ML-r2SCAN+rVV10 gives In(101) on TiSi2(010) (C54 structure) (remark: this method failed a lab check) a separation work of 1.59 J/m².
ML-r2SCAN gives CuSr in Cmcm a modulus of rigidity (G) of 15.2 GPa.